## amorphous Ga₀.₅₂Si₀.₄₈O₁.₇₄
ML-r2SCAN+rVV10 results
remark: a learned potential made the glass
volumetric mass density: 3.45 g/cc

## InGaAs₂(112) [zincblende (110)] deposited on Ba₂TiSi₂O₈(100)
ML-r2SCAN+rVV10 with HSE06 band edges results
Ev(film) - Ev(substrate): 4.18 eV

## Rb₂UTl₂Te₄Br₁₃ (C2/c), (110) facet, from the bulk band edges
ML-r2SCAN+rVV10 results
IP: 5.98 eV

## K₄ZrF₁₀ (I4/m)
ML-r2SCAN results
estimated electronic band gap: 2.24 eV